# Output of a DFT surrogate for possibly hypothetical materials (not simulated directly)

[ML-r2SCAN+rVV10] Fm-3m CaS(100) on Fd-3m MgAl2O4(100), fit 4 (remark: this method failed a lab check): work of separation = 1.46 J/m²
[ML-r2SCAN+rVV10] Ti2C(100)/TaB2(10-11) (remark: this method failed a lab check): work of separation = 3.60 J/m²
[ML-r2SCAN+rVV10] ScGe(010)/ZrRu(110), fit 2 (remark: this method failed a lab check): work of separation = 2.79 J/m²
[ML-r2SCAN+rVV10] W5Si3(101)/Er2O2Se(0001) (remark: this method failed a lab check): work of separation = 1.76 J/m²
[ML-r2SCAN+rVV10] Fm-3m TiC(100) on Fm-3m Ir(111) (remark: this method failed a lab check): work of separation = 3.73 J/m²
[ML-r2SCAN+rVV10] Sb(0001)/Li3Sb(110) (remark: this method failed a lab check): work of separation = 0.46 J/m²
[ML-r2SCAN+rVV10] Ta3AlC2(0001)/In(101) (remark: this method failed a lab check): work of separation = 3.05 J/m²
[ML-r2SCAN+rVV10] SrSn2As2(0001)/trigonal GeO2(10-10) (remark: this method failed a lab check): work of separation = 1.09 J/m²
[ML-r2SCAN+rVV10] AlInAs2(001) [zincblende (100)]/Ta2C(0001) (remark: this method failed a lab check): work of separation = 2.87 J/m²
[ML-r2SCAN+rVV10] CdF2(111)/cubic La2O3(110) (remark: this method failed a lab check): work of separation = 1.10 J/m²
[ML-r2SCAN+rVV10] HfN(100)/La2O2Te(102) (remark: this method failed a lab check): work of separation = 1.01 J/m²
[ML-r2SCAN+rVV10] WSe2(0001)/AlAs(100), fit 2 (remark: this method failed a lab check): work of separation = 0.33 J/m²
[ML-r2SCAN+rVV10] cubic CuI(110)/SrSnO3(001) (remark: this method failed a lab check): work of separation = 0.74 J/m²
[ML-r2SCAN+rVV10] NbB2(0001)/Ba2Bi2O5(100) (remark: this method failed a lab check): work of separation = 2.35 J/m²
[ML-r2SCAN+rVV10] Co2Si(101)/tetragonal PbTiO3(100) (remark: this method failed a lab check): work of separation = 1.86 J/m²
[ML-r2SCAN+rVV10] P-1 Ca2V2O7(001) on R-3m LaSb5O12(10-14) (remark: this method failed a lab check): work of separation = 1.10 J/m²